Se4V2O9 [P-3c1, trigonal], at a temperature of 300 K / ML-r²SCAN+U / phonon thermal conductivity (κph): 2.15 W m⁻¹ K⁻¹
NaEr(PO4)Cl [C2/m], at 300 K / ML-DFT-r2SCAN / phonon thermal conductivity (κph): 1.66 W m⁻¹ K⁻¹